Values estimated by a neural network for possibly hypothetical materials.

[ML-r2SCAN+rVV10] P63/mmc Tc(10-10) on I-42m Cu2CdGeTe4(110), fit 2 (remark: this method failed a lab check): work of separation = 2.38 J m⁻²
[ML-r2SCAN+rVV10] SiC(110) (F-43m) covered by InGaP2(100) [zincblende (110)] (remark: this method failed a lab check): work of separation = 2.14 J m⁻²
[ML-r2SCAN+rVV10] Cu2CdSnS4(001) covered by Ga(001) (remark: this method failed a lab check): work of separation = 0.86 J m⁻²
[ML-r2SCAN+rVV10] Pbcn MgNb2O6(110) on Pbcn CaNb2O6(010), fit 2 (remark: this method failed a lab check): work of separation = 1.47 J m⁻²
[ML-r2SCAN+rVV10] CdTe(110) covered by cubic CdSe(110) (remark: this method failed a lab check): work of separation = 0.72 J m⁻²
[ML-r2SCAN+rVV10] hexagonal MoTe2(0001) covered by Nb(110) (remark: this method failed a lab check): work of separation = 1.46 J m⁻²
[ML-r2SCAN+rVV10] AgScO2(0001) covered by ScB12(111) (remark: this method failed a lab check): work of separation = 1.88 J m⁻²
[ML-r2SCAN+rVV10] P63mc AlN(10-10) on P-4m2 Si3Ge(112) [diamond structure (110)] (remark: this method failed a lab check): work of separation = 2.21 J m⁻²
[ML-r2SCAN+rVV10] RbH(100) covered by Cu(111) (remark: this method failed a lab check): work of separation = 0.69 J m⁻²
[ML-r2SCAN+rVV10] CaTi2O4(010) covered by YOF(0001) (remark: this method failed a lab check): work of separation = 1.06 J m⁻²
[ML-r2SCAN+rVV10] GeSe(001) covered by TiSe(10-10) (remark: this method failed a lab check): work of separation = 0.59 J m⁻²
[ML-r2SCAN+rVV10] Fm-3m Ni(110) on Imma Zn2SnO4(010) [spinel (110)] (remark: this method failed a lab check): work of separation = 2.74 J m⁻²
[ML-r2SCAN+rVV10] Fm-3m NiSi2(110) on F-43m GaAs(100) (remark: this method failed a lab check): work of separation = 1.43 J m⁻²
[ML-r2SCAN+rVV10] MgSe(100) covered by CeO2(110) (remark: this method failed a lab check): work of separation = 1.09 J m⁻²
[ML-r2SCAN+rVV10] Fm-3m Ni(111) on Pnma LaScO3(100) (remark: this method failed a lab check): work of separation = 1.64 J m⁻²
[ML-r2SCAN+rVV10] Fm-3m Rh(110) on P42/mnm Bi2MgO6(110) (remark: this method failed a lab check): work of separation = 3.51 J m⁻²
[ML-r2SCAN+rVV10] ZnAl2Se4(100) covered by HfS3(001) (remark: this method failed a lab check): work of separation = 0.14 J m⁻²
[ML-r2SCAN+rVV10] P4/mmm TiAlN2(001) [rock salt (100)] on R-3c AlF3(11-20) (remark: this method failed a lab check): work of separation = 1.25 J m⁻²
[ML-r2SCAN+rVV10] P4/mmm TaRu(101) on P-4m2 AlInAs2(100) [zincblende (110)] (remark: this method failed a lab check): work of separation = 2.46 J m⁻²
[ML-r2SCAN+rVV10] I4/mcm Cr5B3(001) on Cm B4C(010) (remark: this method failed a lab check): work of separation = 5.51 J m⁻²
[ML-r2SCAN+rVV10] MgAg(110) covered by Ag(110) (remark: this method failed a lab check): work of separation = 2.02 J m⁻²
[ML-r2SCAN+rVV10] P-4m2 AlGaAs2(112) [zincblende (110)] on P42/mnm GeO2(100) (remark: this method failed a lab check): work of separation = 0.78 J m⁻²
[ML-r2SCAN+rVV10] P63/mmc Ti(0001) on P63/mmc Ti3AlC2(0001) (remark: this method failed a lab check): work of separation = 4.49 J m⁻²
[ML-r2SCAN+rVV10] Ga2AsP(112) [zincblende (110)] covered by SrN2O6(110) (remark: this method failed a lab check): work of separation = 0.34 J m⁻²
[ML-r2SCAN+rVV10] SrV2O6(100) covered by CsAu(110) (remark: this method failed a lab check): work of separation = 0.46 J m⁻²
[ML-r2SCAN+rVV10] P-3m1 Nd2O2Se(01-11) on I4/mcm SrS2(112) (remark: this method failed a lab check): work of separation = 0.74 J m⁻²
[ML-r2SCAN+rVV10] Nb5Si3(110) covered by ZnTe(110) (remark: this method failed a lab check): work of separation = 2.03 J m⁻²
[ML-r2SCAN+rVV10] AgBSe2(110) (I-42d) covered by ZnGeAs2(110) (remark: this method failed a lab check): work of separation = 0.78 J m⁻²
[ML-r2SCAN+rVV10] orthorhombic TaGe2(111) covered by hexagonal NbN(10-11) (remark: this method failed a lab check): work of separation = 3.52 J m⁻²
[ML-r2SCAN+rVV10] Ga2Te5(121) covered by NdTe(100) (remark: this method failed a lab check): work of separation = 1.08 J m⁻²
[ML-r2SCAN+rVV10] Cmcm Gd3NbO7(010) on Pca21 HfO2(100) (remark: this method failed a lab check): work of separation = 1.65 J m⁻²
[ML-r2SCAN+rVV10] cubic GeTe(100) covered by SrN2O6(100) (remark: this method failed a lab check): work of separation = 0.19 J m⁻²